Compound & Method & Remark & Conduction band offset of the second layer with respect to the first layer [eV] \\
\hline
SrZrO3–SrGeO3 heterointerface on K0.5Na0.5Ta0.5Nb0.5O3(001) & an ML model of a dielectric-dependent hybrid + SOC & this method failed a lab check & -3.13 \\
β-Al0.75Ga1.25O3/β-AlGaO3 on β-Al0.5In0.25Ga1.25O3(010) & an ML model of a dielectric-dependent hybrid + SOC & this method failed a lab check & 0.31 \\
β-Ga2O3/β-AlIn0.25Ga0.75O3 on β-Al0.25In0.25Ga1.5O3(−201) & an ML model of a dielectric-dependent hybrid + SOC & this method failed a lab check & 0.66 \\
YLuO3–K0.5Na0.5Ta0.75Nb0.25O3 heterointerface on KTaO3(001) & an ML model of a dielectric-dependent hybrid + SOC & this method failed a lab check & -3.14 \\
KNbO3–AgTaO3 heterointerface on YInO3(001) & an ML model of a dielectric-dependent hybrid + SOC & this method failed a lab check & 0.79 \\
BaTi0.5Sn0.5O3–KNb0.5Ta0.5O3 heterointerface on SrTiO3(001) & an ML model of a dielectric-dependent hybrid + SOC & this method failed a lab check & -1.69 \\
Sr0.5Ba0.5ZrO3–SrSnO3 heterointerface on YLuO3(001) & an ML model of a dielectric-dependent hybrid + SOC & this method failed a lab check & -1.51 \\
Sr0.5Pb0.5Zr0.25Ge0.75O3–PbTiO3 heterointerface on PbZr0.75Sn0.25O3(001) & an ML model of a dielectric-dependent hybrid + SOC & this method failed a lab check & -0.71 \\
YInO3/PbTiO3 on PrScO3(001) & an ML model of a dielectric-dependent hybrid + SOC & this method failed a lab check & -1.52 \\
β-Al0.75Ga1.25O3/β-Al1.25Ga0.75O3 on β-Al0.25In0.25Ga1.5O3(010) & an ML model of a dielectric-dependent hybrid + SOC & this method failed a lab check & 0.50 \\
SrTi0.25Hf0.75O3–Pb0.5Ba0.5ZrO3 heterointerface on PbSn0.5Ti0.5O3(001) & an ML model of a dielectric-dependent hybrid + SOC & this method failed a lab check & 0.11 \\
LaIn0.25Ga0.75O3–AgTaO3 heterointerface on K0.5Ag0.5TaO3(001) & an ML model of a dielectric-dependent hybrid + SOC & this method failed a lab check & -1.61 \\